Machine-learning estimates, not calculations

We ran ML-HSE06 on a complex of N on the O sublattice and one Ca atom in place of a host Si atom at nearest-neighbour separation in alpha-quartz SiO2 (P3221) and found that its complex binding energy for total charge +1 is 3.72 eV.
When a Mn atom at an interstitial site paired with a Mn atom at an interstitial site in 3C-GaP is calculated with surrogate HSE06, the binding energy for E_F pinned at the conduction band's bottom is 0.76 eV.